Rh(001) coating on SiC(11−20) (4H type) by ML-r2SCAN+rVV10 (remark: this method failed a lab check) => work of adhesion (lesser of the work of separation and twice the metal surface energy) 4.00 J m⁻²
Mo(110) coating on rutile-type ZnF2(110) by ML-r2SCAN+rVV10 (remark: this method failed a lab check) => work of adhesion (lesser of the work of separation and twice the metal surface energy) 1.14 J m⁻²
CuAu(101) on C(0001) (graphite structure) by ML-r2SCAN+rVV10 (remark: this method failed a lab check) => work of adhesion (lesser of the work of separation and twice the metal surface energy) 0.468 J m⁻²
Ag(111) coating on Fe2P-type Pd2Si(10−11) by ML-r2SCAN+rVV10 (remark: this method failed a lab check) => work of adhesion (lesser of the work of separation and twice the metal surface energy) 2.14 J m⁻²